These calculated values have been blurred a little, so none is exact

{"formula": "β-Si3N4", "case": "Mg_Si-H_i pair", "xc": "approximate HSE06", "0/-1 ionization level above the VBM [eV]": 0.65}
{"formula": "ferroelectric orthorhombic HfO2", "case": "substitutional tantalum on the hafnium sublattice next to zirconium in place of one hafnium atom", "xc": "approximate HSE06", "transition level above valence band (+1/0) [eV]": 4.96}
{"formula": "sapphire (Al2O3)", "case": "La substituting for Al next to C substituting for Al", "xc": "approximate HSE06", "remark": "C_Al–La_Al(+3) may not be converged; the host may rearrange around C_Al–La_Al(+3)", "+3/+2 charge-state transition energy above the VBM [eV]": 0.43}
{"formula": "4H-SiC", "case": "nearest-neighbor pair of substitutional O on the C sublattice and Ga at a Si site", "xc": "approximate HSE06", "transition level above valence band (+1/0) [eV]": 2.78}
{"formula": "monoclinic ZrO2", "case": "nearest-neighbor pair of a H interstitial and C substituting for O", "xc": "approximate HSE06", "remark": "C_O–H_i(+5) may not be converged", "+5/+3 thermodynamic level (from VBM) [eV]": 1.93}
{"formula": "α-quartz SiO2", "case": "complex of an As_Si substitution and a vacant Si site", "xc": "approximate HSE06", "remark": "As_Si–v_Si(-1) has rearranged away from the named sites; the host may rearrange around As_Si–v_Si(-1)", "0/-1 level, VBM-referenced [eV]": 3.07}
{"formula": "wurtzite BeO", "case": "1NN complex of an empty Be lattice site with the V_Be defect", "xc": "approximate HSE06", "remark": "v_Be–v_Be(+1) can rearrange into a lower defect; the host may rearrange around v_Be–v_Be(+1); v_Be–v_Be can rearrange into a lower defect", "ε(+1/0) − E_V [eV]": 1.02}
{"formula": "Ge-I", "case": "S_Ge substitutional defect next to substitutional B on the Ge site", "xc": "approximate HSE06", "+1/0 charge-state transition energy above the VBM [eV]": 1.19}